Estimates from a network trained on simulations

When Hg-doped Pd at 550 K is calculated with ML-DFT (r2SCAN), the free energy of segregation to grain boundaries is -0.24 eV. When 1L-α-In<sub>2</sub>Se<sub>3</sub> (tetrahedral In down) supported on NbS<sub>2</sub> is calculated with ML-r2SCAN+rVV10 with HSE06 band edges (remark: this method failed a lab check), the electron barrier is 1.38 eV. When BaCo2O4 in Fd-3m is calculated with ML-r2SCAN, quasi-harmonic to first order, the mean linear thermal expansion at 300 K by r2SCAN is 7.0 10⁻⁶/K. When Fm-3m Cu(100) on P-4m2 InGaSb2(001) [zincblende (100)] is calculated with ML-r2SCAN+rVV10 with HSE06 band edges (remark: this method failed a lab check), the electron barrier is 0.09 eV. When the Mg<sub>2</sub>NiPt<sub>9</sub>(113) surface in P4/mmm is calculated with ML-DFT (r2SCAN), the adsorption energy of Cl by r2SCAN is -1.29 eV. We ran ML-r2SCAN+rVV10 on the TiNbSe<sub>4</sub> homobilayer (remark: this method failed a lab check) and found that its work of separation is 0.356 J/m². When F<sub>22</sub>MoO<sub>33</sub>S<sub>7</sub>V<sub>8</sub> in Pbcn is calculated with ML-PBEsol+U (remark: without LO-TO splitting), the highest zone-center phonon frequency is 1309 cm-1. We ran ML-r2SCAN on a learned potential's paths on V<sub>Cr</sub> migration in Cr<sub>5</sub>Rh in P4/mmm (path: the easiest) and found that its migration barrier is 1.16 eV.